Estimates, from a fitted model

The room-temperature ML-estimated c-axis length of SrAlSnBr (P3m1) is 1.28 nm.